# Surrogate-model predictions for real and hypothetical materials

According to an ML model of a dielectric-dependent hybrid+SOC, β-Ga2O3/β-AlIn0.25Ga0.75O3 on β-Al0.75Ga1.25O3(010) (remark: this method failed a lab check) has a hole barrier from the first layer into the second of 0.1 eV.

At the ML model of a dielectric-dependent hybrid+SOC level, PbZr0.75Sn0.25O3/Ba0.5Pb0.5HfO3 on Sr0.5Pb0.5ZrO3(001) (remark: this method failed a lab check) shows a hole barrier from the first layer into the second of 0.2 eV.

At the ML model of a dielectric-dependent hybrid+SOC level, LaGaO3/Sr0.5Pb0.5HfO3 on NdScO3(001) (remark: this method failed a lab check) shows a hole barrier from the first layer into the second of -0.8 eV.

At the ML model of a dielectric-dependent hybrid+SOC level, PbHf0.75Ti0.25O3/Y0.5Bi0.5Al0.25Sc0.75O3 on La0.5Bi0.5ScO3(001) (remark: this method failed a lab check) shows a hole barrier from the first layer into the second of 0.0 eV.

At the ML model of a dielectric-dependent hybrid+SOC level, the β-(AlxGa1−x)2O3 (x = 0.625)/β-Ga2O3 heterojunction, strained to β-Al0.5In0.25Ga1.25O3 (−201) (remark: this method failed a lab check) shows a hole barrier from the first layer into the second of -0.3 eV.

According to an ML model of a dielectric-dependent hybrid+SOC, β-Al1.5In0.25Ga0.25O3/β-Al0.75Ga1.25O3 on β-Al0.25In0.25Ga1.5O3(001) (remark: this method failed a lab check) has a hole barrier from the first layer into the second of -0.2 eV.

At the ML model of a dielectric-dependent hybrid+SOC level, the CaSnO3/SrSnO3 heterojunction, strained to SrZr0.75Sn0.25O3 (001) (remark: this method failed a lab check) shows a hole barrier from the first layer into the second of 0.0 eV.

At the ML model of a dielectric-dependent hybrid+SOC level, CaZrO3/BiAl0.5Y0.5O3 on BaTiO3(001) (remark: this method failed a lab check) shows a hole barrier from the first layer into the second of -1.0 eV.